Estimated by a model fitted to DFT

{"formula": "rock-salt MgO", "case": "Sn on the Mg sublattice as a nearest neighbour of a single Mg vacancy", "xc": "ML-HSE06", "binding energy of the pair in charge state +1 [eV]": 1.33}
{"formula": "rutile GeO2", "case": "nearest-neighbor pair of Cd at a Ge site and an As_Ge substitution", "xc": "ML-HSE06", "binding energy (positive if they attract) (As_Ge(+1) + Cd_Ge(-2) → As_Ge–Cd_Ge(-1)) [eV]": 1.04}
{"formula": "wurtzite GaN", "case": "O_int [-2]", "xc": "ML-estimated r2SCAN", "migration barrier [eV]": 1.74}
{"formula": "wurtzite AlN", "case": "one N atom in an interstitial position and substitutional Ca on the Al site on neighbouring sites", "xc": "ML-HSE06", "remark": "shallow levels aren't counted", "transition level above valence band (+1/0) [eV]": 1.22}
{"formula": "cuprite Cu2O", "case": "scandium substitutional on copper next to vanadium in an interstitial position", "xc": "ML-HSE06", "remark": "shallow levels aren't counted", "(+4/+3) charge transition level above the VBM [eV]": 0.18}
{"formula": "β-Ga2O3", "sg": "C2/m", "case": "La on Ga's site next to Mo on Ga's site", "xc": "estimated HSE06", "remark": "shallow levels aren't counted", "transition level for +1/0 relative to the VBM [eV]": 3.16}
{"formula": "4H-SiC", "sg": "P63mc", "case": "complex of silver at a silicon site and boron on the carbon site", "xc": "ML-HSE06", "remark": "shallow levels aren't counted", "ε(-1/-2) above the valence band maximum [eV]": 1.61}
{"formula": "hexagonal La2O3", "sg": "No. 164", "case": "Cu substituting for La next to a vanadium interstitial", "xc": "ML-HSE", "binding energy (> 0 is attractive) for Fermi energy at mid-gap [eV]": 2.39}
{"formula": "β-Si3N4", "case": "I in place of one N atom paired with Zr in place of one Si atom", "xc": "surrogate HSE06", "pair binding energy at total charge +1 [eV]": 1.37}
{"formula": "baddeleyite-type HfO2", "case": "vacancy on the O site beside P substituting for Hf", "xc": "surrogate HSE06", "binding energy with pair and constituents neutral [eV]": 1.64}
{"formula": "tetragonal rutile SnO2", "case": "Si_Sn-V_O pair", "xc": "ML-predicted HSE06", "remark": "shallow levels aren't counted", "+1/0 thermodynamic level below the CBM [eV]": 0.04}
{"formula": "α-quartz SiO2", "case": "complex of an As atom occupying a Si site and P in place of one O atom", "xc": "surrogate HSE06", "remark": "shallow levels aren't counted", "energy of the +4/+3 transition above the valence band top [eV]": 0.02}
{"formula": "HfZrO4", "sg": "Pc", "case": "La_Hf-Mg_Zr pair, an ordered alloy", "xc": "surrogate HSE06", "remark": "shallow levels aren't counted", "+2/+1 level relative to the VBM [eV]": 0.43}
{"formula": "litharge-type SnO", "case": "Sc at a site normally held by Sn and Nb at a site normally held by Sn on neighbouring sites", "xc": "ML-predicted HSE06", "binding energy (attraction positive) for Nb_Sn(+1) + Sc_Sn(+1) → Nb_Sn–Sc_Sn(+2) [eV]": -0.14}
{"formula": "zinc-blende SiGe", "case": "Sb atom occupying a Si site paired with an extra, interstitial N atom, an ordered alloy", "xc": "ML-predicted HSE06", "fixed-charge binding energy (q = 0) [eV]": 0.5}
{"formula": "diamond", "case": "nearest-neighbor pair of a Ge atom occupying a C site and Ga at a C site", "xc": "ML-estimated HSE06", "remark": "shallow levels aren't counted", "ε(0/-1) measured down from the conduction band edge [eV]": 2.49}
{"formula": "monoclinic ZrO2", "case": "nearest-neighbor pair of a Mn interstitial and As in place of one Zr atom", "xc": "ML-HSE06", "neutral complex dissociation energy [eV]": 2.08}
{"formula": "bulk 2H-MoS2", "case": "Cl_i-O_i pair", "xc": "ML-HSE06", "remark": "shallow levels aren't counted", "+1/0 level relative to the VBM [eV]": 0.9}
{"formula": "fluorite CaF2", "case": "Ag substituting for Ca paired with C in place of one F atom", "xc": "surrogate HSE06", "binding energy with the Fermi level at mid-gap [eV]": 1.92}
{"formula": "zinc-blende GaP", "sg": "F-43m", "case": "Hf_Ga substitution paired with a vacancy on the P site", "xc": "ML-estimated HSE06", "remark": "shallow levels aren't counted", "-1/-2 transition level relative to the CBM (downward) [eV]": 0.58}
{"formula": "WS2", "sg": "P63/mmc", "case": "Lu migration by the interstitial mechanism, bulk 2H, charge +3", "xc": "ML-r2SCAN", "migration barrier [eV]": 1.44}
{"formula": "rutile TiO2", "case": "Ta on Ti's site next to W on Ti's site", "xc": "ML-HSE06", "remark": "shallow levels aren't counted", "thermodynamic +1/0 level above the valence band [eV]": 3.22}
{"formula": "zinc-blende InP", "case": "nearest-neighbour configuration of a vacancy left by a missing In atom and interstitial Cu", "xc": "ML-predicted HSE06", "energy gain upon v_In(-2) + Cu_i(+1) → v_In–Cu_i(-1) [eV]": 1.47}
{"formula": "InGaZnO4", "sg": "P2/m", "case": "W replacing an In atom beside Lu in place of one In atom, an ordered alloy", "xc": "ML-HSE06", "remark": "shallow levels aren't counted", "transition level above valence band (+3/+2) [eV]": 2.08}
{"formula": "sapphire (Al2O3)", "case": "P on O's site next to interstitial Cl", "xc": "surrogate HSE06", "binding energy, neutral complex from neutral partners [eV]": 1.8}
{"formula": "bixbyite In2O3", "case": "C on O's site next to La on In's site", "xc": "estimated HSE06", "defect-pair binding energy for C_O(+4) + La_In(0) → C_O–La_In(+4) [eV]": -0.02}
{"formula": "ZrSiO4", "sg": "I41/amd", "case": "Re_int carrying total charge +2, zircon-type", "xc": "ML-estimated HSE06", "diffusion barrier [eV]": 1.22}
{"formula": "zinc-blende CdTe", "sg": "F-43m", "case": "V_Te defect paired with Mo on the Cd sublattice at nearest-neighbour distance", "xc": "ML-predicted HSE06", "remark": "shallow levels aren't counted", "+3/+2 level below the conduction band minimum [eV]": 1.49}
{"formula": "rhombohedral LiTaO3", "case": "As(i) with charge +1", "xc": "ML-predicted r2SCAN", "diffusion barrier [eV]": 1}
{"formula": "zinc-blende GaAs", "case": "nearest-neighbor pair of interstitial Be and substitutional Fe on the Ga sublattice", "xc": "estimated HSE06", "equilibrium binding energy at the conduction band's bottom [eV]": 0.53}
{"formula": "germanium", "case": "Bi_Ge-C_i complex", "xc": "estimated HSE06", "binding energy (positive if they attract) (Bi_Ge(+1) + C_i(-1) + e⁻ → Bi_Ge–C_i(-1)) [eV]": 0.73}
{"formula": "diamond cubic Si", "sg": "Fd-3m", "case": "extra Li atom between lattice sites in the first coordination shell of the B-on-Si substitution", "xc": "ML-estimated HSE06", "binding energy (positive if they attract) (between neutral defects) [eV]": 1.48}